Estimates for ideal, clean interfaces

estimated r²SCAN+rVV10 gives P63mc Ru7B3(0001) on Fm-3m K2O(111) (remark: this method failed a lab check: work of separation) an ideal work of separation of 0.8 J/m^2.
estimated r²SCAN+rVV10 gives BAs(111)B [F-43m] with a CaF2(111) [Fm-3m] overlayer an ideal work of separation of 0.9 J/m^2.
estimated r²SCAN+rVV10 gives P63mc BeO(10-10) on Pnma Sr2Sn(101) an ideal work of separation of 1 J/m^2.
estimated r²SCAN+rVV10 predicts that MgCl2(0001) [P-3m1] with a Mg2Sn(111) [Fm-3m] overlayer has an ideal work of separation of 0.2 J/m^2.